# Values estimated by a neural network for materials that may not exist

| Crystal | Space group | Case | Theory | Result |
|---|---|---|---|---|
| monoclinic K4Mg8Si3O16 | Cc | magnesium-site rubidium (Rb_Mg) | ML-r2SCAN, against HSE06's band edges | depth of the deepest CTL from the closest band edge 2.12 eV |
| C19H12ClN3O | Pmn21 | - | ML-r2SCAN+rVV10 shifted to the HSE06 gap | refractive index nc at 589 nm 1.97 |
| trigonal ordered Ba8In0.5Ga0.5Pt2 | P-3m1 | - | ML-r2SCAN meta-GGA | imaginary dielectric function ε2(633 nm) 8.8 |
| rhombohedral Be2Ni4W3O15 | R3 | - | ML-r2SCAN meta-GGA | DOS effective mass md* of the conduction band 9.9 m0 |